* Mg12TaMn3GaRh6 (space group #148): ML-r2SCAN interband imaginary permittivity ε″ at 5 eV 5.63
* Tm3Cu4Si4 (thulium copper silicide) (space group #71): ML-r2SCAN interband imaginary permittivity ε″ at 5 eV 9.5